F-43m AlP(110) on P-4m2 Si3Ge(112) [diamond structure (110)] / ML-r2SCAN+rVV10 with HSE06 band edges / valence offset (film less substrate) -1.38 eV
AlN(0001) covered by PtSi / ML-r2SCAN / interface energy 1.57 J/m²
monoclinic MgBa5Sb4 (C2/m) / ML-r2SCAN+rVV10 / bulk modulus 26.7 GPa
Nb4MoCs2Si (I4/mcm), (100) surface / ML-r2SCAN / work function 2.13 eV
hexagonal GaNi3Pd9Ru3 (P6_3/mmc) / ML-PBEsol + spin-orbit coupling / phonon-limited resistivity at 300 K 39.2 μΩ cm
β-AlxIn1−xGaO3 (x = 0.5)/β-Al0.25In0.25Ga1.5O3 heterostructure, (010) orientation, at the in-plane lattice constant of β-Al1.25In0.25Ga0.5O3 / an ML model of a dielectric-dependent hybrid + spin-orbit coupling (remark: this method failed a lab check) / electron barrier from the first layer into the second 0.13 eV
a-La–Zr–Y–O (16.9 at.% La, 15.8 at.% Zr, 4.1 at.% Y and 63.2 at.% O) / ML-r2SCAN+rVV10 (remark: a learned potential made the glass) / Young's modulus 103 GPa
orthorhombic La4NiZr2N7 (Immm) / ML-r2SCAN / shear modulus 73 GPa
Li2MgB3 (P63/mmc), (21-30) surface / ML-r2SCAN+rVV10 / work function 3.17 eV
trigonal MgGa2O2 (P-3m1) / ML-PBEsol / formation energy -1.62 eV/atom
GaAs0.875Sb0.125/In0.125Al0.875As on MgSe(110) / ML-HSE06 + spin-orbit coupling (remark: this method failed a lab check) / electron barrier from the first layer into the second 0.67 eV
monoclinic Sr6Bi3P (P2_1/c) / ML-r2SCAN / electronic permittivity 8.7